Output of a DFT surrogate for materials that may not exist (not first-principles results)

Calculations on Cd2Ge3O8 (C2/m) (at 300 K) with ML-DFT-r2SCAN yield a heat capacity weighted anharmonic linewidth percent of frequency of 1.98.
Calculations on LiEuYS3 (C2/m) (at 300 K) with ML-r²SCAN+rVV10 yield a heat capacity weighted anharmonic linewidth percent of frequency of 2.04.
Calculations on VRe₆In₂Cl₁₈ (R3̄, #148) (T = 300 K) with ML-r²SCAN+U yield a heat capacity weighted anharmonic linewidth percent of frequency of 4.69.
Calculations on Cr₃FeMg₂Te₈ (R3̄m, #166) (T = 300 K) with ML-DFT-r2SCAN yield a heat capacity weighted anharmonic linewidth percent of frequency of 1.51.
With ML-DFT-r2SCAN, we obtain for GaZnCuF₆ (P3̄1c, #163) (T = 300 K) a heat capacity weighted anharmonic linewidth percent of frequency of 5.98.
With ML-r²SCAN+U, we obtain for NiZn₃MnB₂O₈ (I4, #79) (T = 300 K) a heat capacity weighted anharmonic linewidth percent of frequency of 2.58.
Calculations on AgLaGe₂S₆ (C2/c, #15) (T = 300 K) with ML-DFT-r2SCAN yield a heat capacity weighted anharmonic linewidth percent of frequency of 5.14.
Calculations on Co₂Li₅Se₄Br (I4mm, #107) (T = 300 K) with ML-DFT-r2SCAN yield a heat capacity weighted anharmonic linewidth percent of frequency of 2.53.
With ML-DFT-r2SCAN, we obtain for ScCoTeO₆ (Fmmm, #69) (T = 300 K) a heat capacity weighted anharmonic linewidth percent of frequency of 1.51.
With ML-DFT-r2SCAN, we obtain for NbAu₃Se₂S₂ (P1, #1) (T = 300 K) a heat capacity weighted anharmonic linewidth percent of frequency of 4.12.
Calculations on SnBeSiO₅ (P2₁/m, #11) (T = 300 K) with ML-DFT-r2SCAN yield a heat capacity weighted anharmonic linewidth percent of frequency of 1.06.
Calculations on BaPtWO6 (P312) (at 300 K) with ML-DFT-r2SCAN yield a heat capacity weighted anharmonic linewidth percent of frequency of 1.72.
Calculations on BaZnSiS4 (Ama2) (at 300 K) with ML-r²SCAN+rVV10 yield a heat capacity weighted anharmonic linewidth percent of frequency of 1.90.
Calculations on ScLi₂YO₄ (P3̄m1, #164) (T = 300 K) with ML-DFT-r2SCAN yield a heat capacity weighted anharmonic linewidth percent of frequency of 4.71.
Calculations on TiY₂Li₃S₆ (I4cm, #108) (T = 300 K) with ML-DFT-r2SCAN yield a heat capacity weighted anharmonic linewidth percent of frequency of 4.60.
With ML-r²SCAN+U, we obtain for V₂Mn₂BaO₈ (R3̄, #148) (T = 300 K) a heat capacity weighted anharmonic linewidth percent of frequency of 2.94.
Calculations on CaAcSbO (P4/nmm, #129) (T = 300 K) with ML-DFT-r2SCAN yield a heat capacity weighted anharmonic linewidth percent of frequency of 2.00.
With ML-r²SCAN+rVV10, we obtain for zinc silicon arsenide (I4̄2d, #122) (T = 300 K) a heat capacity weighted anharmonic linewidth percent of frequency of 0.57.
With ML-r²SCAN+rVV10, we obtain for BaPb3O4 (P-62c) (at 300 K) a heat capacity weighted anharmonic linewidth percent of frequency of 4.11.
Calculations on VZn₂O₄ (Imma, #74) (T = 300 K) with ML-r²SCAN+U yield a heat capacity weighted anharmonic linewidth percent of frequency of 3.30.
With ML-DFT-r2SCAN, we obtain for ordered Mg₀.₅Zn₀.₅BeO₂ (Pc, #7) (T = 300 K) a heat capacity weighted anharmonic linewidth percent of frequency of 0.79.
With ML-DFT-r2SCAN, we obtain for Ta₃SrO₆ (R3̄, #148) (T = 300 K) a heat capacity weighted anharmonic linewidth percent of frequency of 1.41.
Calculations on Ho₂HgCr₂O₁₂H₄ (P2₁/c, #14) (T = 300 K) with ML-DFT-r2SCAN yield a heat capacity weighted anharmonic linewidth percent of frequency of 4.94.
With ML-DFT-r2SCAN, we obtain for Ga₇La₃Cs₂Se₁₀S₆ (Cmc2₁, #36) (T = 300 K) a heat capacity weighted anharmonic linewidth percent of frequency of 2.23.
With ML-r²SCAN+rVV10, we obtain for In2Te2Se (P-1) (at 300 K) a heat capacity weighted anharmonic linewidth percent of frequency of 2.21.
Calculations on AlSiO₄H phase Egg (T = 300 K) with ML-DFT-r2SCAN yield a heat capacity weighted anharmonic linewidth percent of frequency of 1.06.
With ML-DFT-r2SCAN, we obtain for ScBi2O4I (P4/mmm) (at 300 K) a heat capacity weighted anharmonic linewidth percent of frequency of 3.39.
With ML-r²SCAN+rVV10, we obtain for RbGd2CuS4 (Cmcm) (at 300 K) a heat capacity weighted anharmonic linewidth percent of frequency of 2.05.
With ML-DFT-r2SCAN, we obtain for Y₂BaSi₂O₇Cl₂ (P1̄, #2) (T = 300 K) a heat capacity weighted anharmonic linewidth percent of frequency of 2.03.
Calculations on CaN₂₃ (Ima2, #46) (T = 300 K) with ML-DFT-r2SCAN yield a heat capacity weighted anharmonic linewidth percent of frequency of 6.50.
With ML-r²SCAN+rVV10, we obtain for ordered Mg₀.₅Zn₀.₅As (P2₁2₁2₁, #19) (T = 300 K) a heat capacity weighted anharmonic linewidth percent of frequency of 1.99.
With ML-r²SCAN+U, we obtain for Ca2La3NiSn4Pt6O24 (C2/m) (at 300 K) a heat capacity weighted anharmonic linewidth percent of frequency of 1.82.